Surrogate-model predictions

surrogate r2SCAN+rVV10 run on P63/mmc Ti3Al(10-10) on Imm2 Cu2SnTe3(121) finished: work of separation (WoS) = 2.8 J/m^2
surrogate r2SCAN+rVV10 run on tetragonal BaMoO4 (112) with a hexagonal Co (10-10) overlayer (remark: this method failed a lab check: work of separation) finished: work of separation (WoS) = 0.9 J/m^2
surrogate r2SCAN+rVV10 run on B32 LiGa (110) with a tetragonal Mo5Ge3 (110) overlayer finished: work of separation (WoS) = 2.5 J/m^2
surrogate r2SCAN+rVV10 run on rhombohedral LiRhO2 (0001) with a CsCl-type ErMg (111) overlayer (remark: this method failed a lab check: work of separation) finished: work of separation (WoS) = 2.8 J/m^2